According to ML-r2SCAN+rVV10, a bilayer of CuCTeO3F3 (remark: this method failed a lab check) has a work of separation of 0.274 J/m². At the ML-RPBE level, a Ta2BiSi3(111) slab (space group Amm2) shows an adsorption energy of CO by RPBE of -1.40 eV.